| Crystal | Theory | Remark | Electron tunneling barrier [eV] |
|---|---|---|---|
| amorphous HfZnN2 on Si | ML-r²SCAN with hybrid band edges | a learned potential made the glass; this method failed a lab check | 0.4 |
| a-Ta0.6Si0.4O2.3/GaSb | ML-r²SCAN with hybrid band edges | a learned potential made the glass; this method failed a lab check | 1.6 |
| a-Ta2O5/Si | ML-r²SCAN with hybrid band edges | a learned potential made the glass; this method failed a lab check | 0.6 |
| a-Tb2Sr2O5/1L WS2 | ML-r²SCAN with hybrid band edges | a learned potential made the glass; this method failed a lab check; 4f levels left out | 3.0 |
| amorphous N0.9Ta0.1O1.6 on monolayer MoSe2 | ML-r²SCAN with hybrid band edges | a learned potential made the glass; this method failed a lab check | 0.9 |
| a-Be0.7Zr0.3O1.3/InP | ML-r²SCAN with hybrid band edges | a learned potential made the glass; this method failed a lab check | 2.9 |
| a-B0.7Nd0.3O1.5/4H-SiC | ML-r²SCAN with hybrid band edges | a learned potential made the glass; this method failed a lab check; 4f levels left out | 2.0 |
| a-Er0.6Ga0.4O1.5/4H-SiC | ML-r²SCAN with hybrid band edges | a learned potential made the glass; this method failed a lab check; 4f levels left out | -0.2 |
| amorphous Si1O1.71N0.19 on Ge | ML-r²SCAN with hybrid band edges | a learned potential made the glass; this method failed a lab check | 4.2 |
| a-Hf0.9Si0.1O2/1L MoS2 | ML-r²SCAN with hybrid band edges | a learned potential made the glass; this method failed a lab check | 2.4 |
| a-GaNdO3/Si | ML-r²SCAN with hybrid band edges | a learned potential made the glass; this method failed a lab check; 4f levels left out | 1.0 |
| a-B0.7Zr0.3O1.2N0.3/1L WSe2 | ML-r²SCAN with hybrid band edges | a learned potential made the glass; this method failed a lab check | 1.4 |
| a-SrO/InAlAs2 | ML-r²SCAN with hybrid band edges | a learned potential made the glass; this method failed a lab check | 1.0 |
| amorphous Hf0.7Y0.3O1.85 on monolayer WSe2 | ML-r²SCAN with hybrid band edges | a learned potential made the glass; this method failed a lab check | 2.0 |
| amorphous SiTiO4 on Ga2AsP | ML-r²SCAN with hybrid band edges | a learned potential made the glass; this method failed a lab check | 1.0 |
| a-Ge0.6Ba0.4O1.6/1L WSe2 | ML-r²SCAN with hybrid band edges | a learned potential made the glass; this method failed a lab check | 1.4 |
| a-Ti0.8Nd0.2O1.9/SiGe3 | ML-r²SCAN with hybrid band edges | a learned potential made the glass; this method failed a lab check; 4f levels left out | 1.1 |
| amorphous Al0.5Ca0.5O0.76P0.33 on Ge | ML-r²SCAN with hybrid band edges | a learned potential made the glass; this method failed a lab check | 2.1 |
| a-Sn0.6N0.4O2.2/GaN | ML-r²SCAN with hybrid band edges | a learned potential made the glass; this method failed a lab check | -0.2 |
| a-Al0.7Be0.3O1.35/Si | ML-r²SCAN with hybrid band edges | a learned potential made the glass; this method failed a lab check | 1.8 |
| amorphous Ga0.7Ba0.3O1.35 on SiGe | ML-r²SCAN with hybrid band edges | a learned potential made the glass; this method failed a lab check | 0.7 |
| a-Y2Zn2O5/1L MoSe2 | ML-r²SCAN with hybrid band edges | a learned potential made the glass; this method failed a lab check | 1.8 |
| a-Si2Ta2O9/Ge | ML-r²SCAN with hybrid band edges | a learned potential made the glass; this method failed a lab check | 2.2 |
| amorphous Tm0.8Hf0.2O1.6 on GaN | ML-r²SCAN with hybrid band edges | a learned potential made the glass; this method failed a lab check; 4f levels left out | 1.5 |